Calculated results with some random noise added

wurtzite ZnO (P63mc), complex of a N_O substitution and S at an O site by approximate HSE06 (remark: N_O–S_O can rearrange into a lower defect) -> binding energy (positive if they attract) (N_O(+2) + S_O(0) → N_O–S_O(+2)) 0.41 eV
CaF2 (Fm-3m), complex of an oxygen atom occupying a fluorine site and an extra, interstitial fluorine atom by approximate HSE06 (remark: the host may rearrange around O_F(+1)) -> binding energy (positive if they attract) (O_F(+1) + F_i(-1) → O_F–F_i(0)) 1.43 eV